Predictions of a model fitted to DFT for known or invented materials (not calculations)

According to ML-r2SCAN+rVV10, YPO4(110)/TiO2(110) [P42/mnm], fit 2 (remark: this method failed a lab check) has a work of separation of 0.7 J/m².

At the ML-r2SCAN+rVV10 level, LaMg2(110)/RbTbSe2(10-14) (remark: this method failed a lab check) shows a work of separation of 0.8 J/m².

According to ML-r2SCAN+rVV10, P42/mnm CoF2(100) on F-43m GaP(110) (remark: this method failed a lab check) has a work of separation of 0.9 J/m².

According to ML-r2SCAN+rVV10, P-62m Pd2Ge(10-10) on Fd-3m LaRu2(100) (remark: this method failed a lab check) has a work of separation of 3.4 J/m².

At the ML-r2SCAN+rVV10 level, GeSe(001)/WSe2(0001) (remark: this method failed a lab check) shows a work of separation of 0.3 J/m².

At the ML-r2SCAN+rVV10 level, Nb(110)/AgAlTe2(101), fit 2 (remark: this method failed a lab check) shows a work of separation of 2.0 J/m².

According to ML-r2SCAN+rVV10, PtIn2(110)/Ni3Se2(11-20) (remark: this method failed a lab check) has a work of separation of 1.7 J/m².

At the ML-r2SCAN+rVV10 level, P-4m2 AlInP2(100) [zincblende (110)] on F-43m BP(100) (remark: this method failed a lab check) shows a work of separation of 1.9 J/m².